Task: estimate the ML-r²SCAN+rVV10 result for SiAlCaOxNy glass (Si:Al:Ca = 53:31:16, O:N = 66:34) (remark: a learned potential made the glass).
Answer: formation energy -2.43 eV/atom

Task: estimate the ML-r²SCAN+rVV10 result for Ge0.13As0.39S0.48 glass (remark: a learned potential made the glass).
Answer: formation energy -0.11 eV/atom

Q: What does ML-r2SCAN meta-GGA give for Co0.58Bi0.42 glass (remark: a learned potential made the glass)?
A: The formation energy is 0.28 eV/atom.

Q: What does ML-r²SCAN+rVV10 give for Si0.67B0.26La0.07O1.835 glass (remark: a learned potential made the glass)?
A: The formation energy is -2.93 eV/atom.